Neural-network predictions (not calculations):

[ML-r²SCAN with hybrid band edges] amorphous Hf0.7Nb0.3O2.15 on Si3Ge (remark: a learned potential made the glass; this method failed a lab check): CBO (barrier for electrons) = 0.95 eV
[ML-r2SCAN meta-GGA] Y2SiO5 (space group P-1), neutral O vacancy, O-rich: defect formation enthalpy ΔHf = 6.02 eV